These calculated values have been blurred a little, so none is exact

- monoclinic HfO₂ (P2₁/c), (Mg_Hf–Ta_Hf) defect complex: approximate DFT-HSE06 ε(-2/-1) − Ev 5.03 eV